Approximate values: calculated results with some random noise added.

For the H interstitial adjacent to the H interstitial in monoclinic hafnium(IV) oxide (#14), the binding energy (positive if they attract) (H_i(+1) + H_i(+1) → H_i–H_i(+2)) expected from approximate PBE0 is about 0.3 eV.
The table lists the approximate r2SCAN top of the highest hop in which the guest moves for the Ca–vacancy pair moving on the In sublattice in indium monophosphide (#216, zinc-blende, net charge -4) (remark: The guest and the vacancy have formal charges of one sign, so they may repel, and be kept together only by the definition) as about 0.27 eV.
For reference, the approximate r2SCAN+rVV10 work of separation for Fm-3m Pt(111) on Fddd TiGe2(111) is about 3.61 J/m².
The predicted metastable transition level below conduction band (+3/+2) for Ga on Sn's site next to N on O's site in rutile SnO2 (P42/mnm) (remark: Ga_Sn–N_O(+3) has rearranged away from the named sites), using approximate HSE06, is about 1.0 eV.
[approximate r2SCAN] The transition level above valence band (0/-2) for a S substitutional on O adjacent to the Si vacancy in low quartz (silicon(IV) oxide) is about 4.70 eV.
Modelling the 2D heterostructure WS2/MoTe2 (remark: this method failed a lab check: barrier for holes) with approximate r2SCAN+rVV10 with HSE06 band edges, one finds that the hole barrier from the lower sheet into the upper is about 0.80 eV.
We consider Ta on Zr's site next to interstitial H in monoclinic ZrO2 (P21/c), for which the approximate HSE06 binding energy (positive if they attract) (between neutral defects) is about 1.46 eV.
Density functional theory with approximate HSE06 puts the metastable transition level above valence band (0/-1) for Ga on Mg's site next to interstitial H in MgO (Fm-3m) at 6.60 eV.
Q: What is the approximate r2SCAN vacancy formation energy for the W–vacancy pair moving on the Nb sublattice in columbium (#229, bcc)? A: 3.03 eV.
For the shift of the band offsets (GaP less Si) for Pb in place of Si at the interface of GaP on Si(001) (1.69×10¹⁴ per cm²), the approximate r2SCAN value is about 0.1 eV.
For a system consisting of the Se dopant occupying Si site 1 in layer 4 of an amorphous Ti0.33(Si,Ge)0.67 contact to Si0.5Ge0.5 (1 Ge and 3 Si nearest neighbors, sample 4), the approximate r2SCAN (VASP, unrelaxed) segregation energy from the bulk is -0.2 eV.
For a P substitutional on Te adjacent to the Te vacancy in zinc-blende cadmium(II) telluride (#216), the binding energy (positive if they attract) (P_Te(-1) + v_Te(+2) → P_Te–v_Te(+1)) at the approximate r2SCAN level of theory is about 0.6 eV.
In the approximate r2SCAN description of migration of the Ga interstitial in carborundum (#186, 4H, singly positive), the migration barrier (within the (0 0 1) plane) is about 1.49 eV.
[approximate r2SCAN] The shift of the band offsets (Ge less Si) for O_i at the Ge/Si(110) heterointerface (1.59 × 10¹⁴ atoms per square centimeter) is 0.0 eV.
Within approximate r2SCAN, the top of the highest hop in which the guest moves for the Na–vacancy pair moving on the Zn sublattice in zinc monoxide (#186, wurtzite, triply negative) (remark: The guest and the vacancy have formal charges of one sign, so they may repel, and be kept together only by the definition) comes to 0.2 eV.
In approximate HSE06, the top of the highest hop in which the guest moves associated with the Ge–vacancy pair moving on the Si sublattice in carborundum (#216, 3C, net charge 0, unpaired electrons: 2) is 4.92 eV.
